Properties predicted by machine learning for materials that may not exist

* RhPt3B (Immm): ML-r²SCAN lowest bulk plasmon energy 23.7 eV